crystal & method & remark & density [g/cm³] \\
\hline
SiO$_{2}$–TiO$_{2}$–BaO glass (90 mol% SiO$_{2}$, 5 mol% TiO$_{2}$, 5 mol% BaO) & ML-r²SCAN+rVV10 & a learned potential made the glass & 2.45 \\
Ge$_{26}$As$_{8}$Te$_{66}$ glass (at.%) & ML-r²SCAN+rVV10 & a learned potential made the glass & 5.37 \\
(ZnO)$_{0.531}$(In$_{2}$O$_{3}$)$_{0.13}$(SnO$_{2}$)$_{0.249}$(SiO$_{2}$)$_{0.09}$ glass & ML-r²SCAN+rVV10 & a learned potential made the glass & 5.96 \\
amorphous Zn82Hf18 oxide & ML-r²SCAN+rVV10 & a learned potential made the glass & 6.50 \\
(SiO$_{2}$)$_{0.78}$(La$_{2}$O$_{3}$)$_{0.165}$(B$_{2}$O$_{3}$)$_{0.055}$ glass & ML-r²SCAN+rVV10 & a learned potential made the glass & 3.56 \\
SiO$_{2}$–Y$_{2}$O$_{3}$ glass (89.5 mol% SiO$_{2}$, 10.5 mol% Y$_{2}$O$_{3}$) & ML-r²SCAN+rVV10 & a learned potential made the glass & 2.81 \\
Sn$_{5}$P$_{69}$Te$_{26}$ glass (at.%) & ML-r²SCAN+rVV10 & a learned potential made the glass & 4.04 \\
non-crystalline Co$_{54}$Fe$_{25}$B$_{21}$ (at.%) & ML-r²SCAN & a learned potential made the glass & 8.01 \\
amorphous Ge32As11S57 & ML-r²SCAN+rVV10 & a learned potential made the glass & 3.18 \\
(ZrO$_{2}$)$_{0.476}$(La$_{2}$O$_{3}$)$_{0.19}$(SiO$_{2}$)$_{0.333}$ glass & ML-r²SCAN+rVV10 & a learned potential made the glass & 5.00 \\
non-crystalline Mo$_{83}$Al$_{4}$B$_{13}$ (at.%) & ML-r²SCAN & a learned potential made the glass & 9.26 \\
(SiO$_{2}$)$_{0.52}$(CaO)$_{0.37}$(ZrO$_{2}$)$_{0.11}$ glass & ML-r²SCAN+rVV10 & a learned potential made the glass & 3.01 \\